Surrogate-model predictions

We ran ML-predicted HSE06 on a pair made of a chlorine interstitial defect and vanadium incorporated on the silicon sublattice in 4H-carborundum (remark: shallow levels aren't counted) and found that its transition level above valence band (+2/+1) is 0.61 eV.
We ran estimated HSE06 on P on O's site next to interstitial Cr in HfO2 (Pca21) (remark: shallow levels aren't counted) and found that its transition level above valence band (+8/+7) is 1.25 eV.
When a nearest-neighbor Se_O–Ge_Zr pair in hafnium zirconate (No. 7) (an ordered alloy) is calculated with ML-predicted HSE06 (remark: shallow levels aren't counted), the transition level above valence band (0/-2) is 4.4 eV.
When a nearest-neighbor Ni_i–Ca_Ga pair in monoclinic gallia is calculated with ML-HSE06 (remark: shallow levels aren't counted), the transition level above valence band (+2/+1) is 0.19 eV.
When Ag on Al's site next to Si on Al's site in wurtzite AlN (P63mc) is calculated with surrogate HSE06 (remark: shallow levels aren't counted), the transition level above valence band (0/-1) is 1.8 eV.
We ran ML-HSE06 on a nearest-neighbor Ga_Si–Co_Si pair in elemental silicon (remark: shallow levels aren't counted) and found that its transition level above valence band (0/-1) is 0.81 eV.
We ran ML-HSE06 on a nearest-neighbor Cu_i–Va_Al pair in alpha-aluminium oxide (No. 167) (remark: shallow levels aren't counted) and found that its transition level above valence band (+2/+1) is 0.66 eV.
When a nearest-neighbor Sc_Zr–C_Zr pair in monoclinic zirconium oxide (No. 14) is calculated with ML-HSE06 (remark: shallow levels aren't counted), the transition level above valence band (-1/-3) is 4.31 eV.
We ran ML-predicted HSE06 on a nearest-neighbor Zn_Si–Ga_Si pair in low quartz (silicon dioxide) (remark: shallow levels aren't counted) and found that its transition level above valence band (+1/0) is 0.39 eV.